Surrogate-model predictions

Calculations on the Na$_\text{i}$-Be$_\text{i}$ associate in GaN with estimated HSE06 (remark: shallow levels aren't counted) yield an ε(+/3+) − E$_{v}$ of 2.89 eV. With ML-predicted HSE06, we obtain for the Sb$_\text{Zn}$-Li$_\text{Zn}$ associate in ZnO (remark: shallow levels aren't counted) an ε(+/2+) − E$_{v}$ of 1.98 eV. Calculations on the Cu$_\text{i}$-C$_\text{i}$ associate in Si with surrogate HSE06 (remark: shallow levels aren't counted) yield an ε(−/0) − E$_{v}$ of 0.8 eV. With estimated HSE06, we obtain for the Cu$_\text{i}$-Va$_\text{O}$ associate in monoclinic HfO$_{2}$ in P2$_{1}$/c, no. 14 (remark: shallow levels aren't counted) an ε(0/+) − E$_{v}$ of 4.88 eV. Calculations on the Zr$_\text{Si}$-K$_\text{Si}$ associate in alpha-quartz SiO$_{2}$ with ML-estimated HSE06 (remark: shallow levels aren't counted) yield an ε(3−/2−) − E$_{v}$ of 4.09 eV. Calculations on the Li$_\text{i}$-Ta$_\text{Hf}$ associate in monoclinic ordered Hf$_{0.5}$Zr$_{0.5}$O$_{2}$ in Pc, no. 7 (modeled as an ordered alloy) with surrogate HSE06 (remark: shallow levels aren't counted) yield an ε(3−/2−) − E$_{v}$ of 5.36 eV. Calculations on Ag on Si's site next to Sb on Si's site in zinc-blende SiGe in F-43m (an ordered alloy) with ML-HSE06 (remark: shallow levels aren't counted) yield an ε(0/+) − E$_{v}$ of 0.18 eV. Calculations on As on O's site next to C on Ga's site in beta-Ga2O3 in C2/m with ML-estimated HSE06 (remark: shallow levels aren't counted) yield an ε(4+/6+) − E$_{v}$ of 0.8 eV.